compound & symmetry & functional & estimated bandgap energy [eV] \\
\hline
Mg₂Pd₂AgCu₅ & P4/mbm & ML-DFT-r2SCAN & 0.00 \\
AgMg₂AlTe₄ & I-42m & ML-r2SCAN+rVV10 & 2.30 \\